# Predictions of a model fitted to DFT for known or invented materials (not first-principles results)

[ML-r2SCAN+rVV10 with HSE06 band edges] R-3m Ba2NF(10-14) on Pm-3m SrZrO3(100): valence offset (film less substrate) = 1.79 eV
[ML-r2SCAN+rVV10 with HSE06 band edges] tetragonal Rb2HgO2(001)/cubic spinel ZnAl2S4(100) junction: valence offset (film less substrate) = 2.55 eV
[ML-r2SCAN+rVV10 with HSE06 band edges] trigonal GeO2(10-10)/tetragonal SnO(001) junction: valence offset (film less substrate) = -3.77 eV
[ML-r2SCAN+rVV10 with HSE06 band edges] P21/m TiS3(001) on Cmc21 BaZnF4(010): valence offset (film less substrate) = 3.28 eV
[ML-r2SCAN+rVV10 with HSE06 band edges] trigonal Er2O2Se(01-11)/α-SrTa2O6(001) junction (remark: 4f levels left out): valence offset (film less substrate) = 2.86 eV
[ML-r2SCAN+rVV10 with HSE06 band edges] tetragonal SrWO4(101)/trigonal AgScSe2(0001) junction: valence offset (film less substrate) = -3.30 eV
[ML-r2SCAN+rVV10 with HSE06 band edges] M'-type GdTaO4(010)/cubic Ge(100) junction (remark: 4f levels left out): valence offset (film less substrate) = -4.62 eV
[ML-r2SCAN+rVV10 with HSE06 band edges] tetragonal CdSnAs2(100)/hexagonal SrAgP(10-10) junction: valence offset (film less substrate) = -0.59 eV